crystal & space group & case & theory & remark & result \\
\hline
Ba$_{5}$Si$_{2}$N$_{6}$ & C2/c, No. 15 & temperature: 300 K & ML-r²SCAN & - & isotopically pure lattice thermal conductivity 1.30 W/(m K) \\
PbZr0.25Ti0.75O3/CaSnO3 on SrTiO3(001) & - & - & an ML model of a dielectric-dependent hybrid + spin-orbit coupling & this method failed a lab check & electron barrier from the first layer into the second 0.92 eV \\
LiZnBO$_{3}$ & C2/c, No. 15 & - & ML-r2SCAN+U & - & bulk modulus 91 GPa \\
film of C2/c SnNb$_{2}$O$_{6}$ (100) on Pm$\bar{3}$m SrTiO$_{3}$ (110) & - & - & ML-r2SCAN+rVV10 & this method failed a lab check & work of separation 0.60 J/m² \\
Sc$_{3}$CO$_{2}$ & C2/m, No. 12 & C and Sc on each other's sites, charge: 0 & ML-r²SCAN & - & energy to exchange two nearby atoms 12.01 eV \\
Cu3VSe4 & P-43m & interstitial H & ML-r2SCAN with HSE06 band edges & further charges may be stable & transition level above valence band (+1/0) 0.59 eV \\
Au (001)–LaOBr (001) interface & - & - & ML-r2SCAN+rVV10 with HSE06 band edges & - & electron barrier 1.94 eV \\
Mg$_{2}$BeP$_{2}$ & P3m1, No. 156 & $\mathrm{P_{Be}}$, in the growth regime where the defect forms most readily & ML-r2SCAN with HSE06 band edges & further charges may be stable & formation energy with Fermi level in mid gap 2.00 eV \\
ScMgAg$_{2}$ & P4/mmm, No. 123 & - & ML-r²SCAN & - & bulk modulus 77 GPa \\
FeNi$_{4}$ & I4/m, No. 87 & - & ML-r²SCAN & - & plasma frequency 6.24 eV \\
LiCeTi2N4 & Imma & - & ML-r²SCAN & - & bulk modulus 190 GPa \\
amorphous silicon aluminum oxynitride (Al/(Si+Al) = 0.3, N/(N+O) = 0.05) & - & - & ML-r2SCAN with HSE06's shift & a learned potential made the glass; this method failed a lab check & estimated Tauc gap 6.39 eV \\
Mo31PO48 & R3 & - & ML-r2SCAN+U and HSE06 & - & static permittivity 11.6 \\
CaMoGeO$_{6}$ & P2$_{1}$2$_{1}$2, No. 18 & - & ML-r2SCAN and r2SCAN+rVV10 & - & electronic permittivity 4.11 \\
NiGe on AlAs(110) & - & - & ML-r²SCAN & - & interface energy 1.22 J/m² \\
Ca$_{3}$Zn$_{2}$As$_{2}$Se$_{2}$ & R$\bar{3}$m, No. 166 & $\mathrm{Va_{Se}}$ (q = 0), Se-rich conditions & ML-r2SCAN+rVV10 & - & defect formation energy 5.31 eV \\
Pm$\bar{3}$m BaSnO$_{3}$ (110) on top of F$\bar{4}$3m GaAs (100), lattice match 2 & - & - & ML-r2SCAN+rVV10 with HSE06 band edges & - & valence offset (film less substrate) -2.91 eV \\
a-Al$_{0.74}$Si$_{0.2}$Sn$_{0.06}$O$_{1.63}$ & - & - & ML-r2SCAN+rVV10 & a learned potential made the glass & density 3.31 g/cm³ \\
K2SrO2 & P-1 & (011) surface & ML-r2SCAN+rVV10 & - & ionization energy 2.19 eV \\
amorphous Si70W22Ga8 oxide & - & - & ML-r2SCAN+rVV10 & a learned potential made the glass & formation energy -2.66 eV/atom \\
La$_{0.5}$Bi$_{0.5}$Ga$_{0.75}$In$_{0.25}$O$_{3}$/KTaO$_{3}$ interface (substrate: BaTiO$_{3}$(001)) & - & - & an ML model of a dielectric-dependent hybrid + spin-orbit coupling & this method failed a lab check & hole barrier from the first layer into the second 0.78 eV \\
Cd$_{2}$InSbTe$_{2}$ & Imm2, No. 44 & - & ML-r2SCAN+rVV10 & - & energy of formation -0.37 eV/atom \\
VNiSi & Pnma & neutral V vacancy, V-rich & ML-r²SCAN & - & defect formation energy 2.58 eV \\
C$_{16}$H$_{20}$InP$_{14}$ & P$\bar{1}$, No. 2 & - & ML-r2SCAN+rVV10 & - & mean electron mass 3.9 m_e \\
MgSn2O3 & Pnma & Er on Sn's site, in the growth that favours it most & ML-r2SCAN with HSE06 band edges & further charges may be stable & formation energy with Fermi level in mid gap 1.85 eV \\
a-As$_{0.17}$Sb$_{0.12}$S$_{0.71}$ & - & - & an ML model of a learned potential & - & density 3.06 g/cm³ \\
HfTi$_{2}$Ni$_{8}$O$_{14}$ & P4/nmm, No. 129 & - & ML-r2SCAN+U & - & energy of formation -1.97 eV/atom \\
In$_{3}$GaSb$_{4}$(210) surface & P$\bar{4}$3m, No. 215 & from the bulk band edges & ML-r2SCAN+rVV10 & - & ionization energy 4.52 eV \\
Zr$_{4}$CO$_{3}$ & R$\bar{3}$m, No. 166 & - & ML-r2SCAN+rVV10 & - & estimated band gap 0.00 eV \\
R-3m Sb2Te2Se(0001) on I4/mmm Ba2HfS4(001) & - & - & ML-r2SCAN+rVV10 with HSE06 band edges & - & valence offset (film less substrate) 0.55 eV \\
Mg$_{2}$Rh$_{4}$SnAl & P4/mmm, No. 123 & - & ML-r²SCAN & - & estimated band gap 0.00 eV \\
GeTa2O6 & C2/c & O migration by the vacancy mechanism, charge: -2, path: the easiest & ML-HSE06 on a learned potential's paths & - & migration barrier 1.09 eV \\